tetragonal V4Co5As5 [I-4, tetragonal], V and Co on each other's sites, charge: 0 by ML-r2SCAN+rVV10 => E_f (close antisite pair) 1.53 eV
tetragonal Na2CoP2O7 [P-42_1m, tetragonal] by ML-r2SCAN+U => predicted VBM–CBM gap 4.12 eV
hexagonal LiMgBO3 [P-6, hexagonal], B antisite on the Li site (B(Li)) by ML-DD-RSH-CAM (remark: further charges may be stable) => transition level ε(0/−) measured from the VBM 7.95 eV
Nb3Pt on amorphous HfSiO4 by ML-r²SCAN (remark: a learned potential made the glass) => work of adhesion Wad for rigid separation 1.91 J/m^2
triclinic Tl2ZnSiS4 [P-1, triclinic] by ML-r2SCAN+rVV10 => predicted VBM–CBM gap 2.21 eV
monoclinic Ni8RhPt2 [C2/m, monoclinic] by ML-r²SCAN => predicted VBM–CBM gap 0.00 eV
monoclinic CsCl4 [P2_1/c, monoclinic], (100) slab by ML-r2SCAN+rVV10 => IP 6.66 eV
Fe-doped Mo at 700 K by ML-r²SCAN => free energy of grain boundary segregation -0.62 eV
orthorhombic ZnBaPt2O6 [Pbca, orthorhombic] by ML-r2SCAN+U => ε∞ 5.35
fcc Cu, dilute Se solute by ML-r²SCAN => ΔH_sol (elemental solute reference) 0.71 eV
CdxMg1−xS (x = 0.0625)/AlAs1−xSbx (x = 0.875) heterojunction grown on In0.125Al0.875As(110) by ML-HSE06 with spin–orbit coupling (remark: this method failed a lab check) => barrier height for holes going from Cd0.0625Mg0.9375S to AlAs0.125Sb0.875 -2.49 eV
amorphous Te-As-S (31 at.% As and 20 at.% S, balance Te) by ML-r2SCAN+D3 (remark: a learned potential made the glass) => per-atom formation energy 0.06 eV per atom
amorphous B69Te18Si13 oxide by ML-r²SCAN (remark: a learned potential made the glass) => static dielectric constant 5.77
amorphous Se-Al-As (29 at.% Al and 11 at.% As, balance Se) by ML-r2SCAN+rVV10 (remark: a learned potential made the glass) => material density 3.97 g/cm³
orthorhombic HfTeAl2 [Cmcm, orthorhombic], (110) slab by ML-r²SCAN => work function Φ 4.00 eV
triclinic Ba5Mo4SbO8F21 [P1, triclinic] by ML-r²SCAN => ΔHf -3.16 eV per atom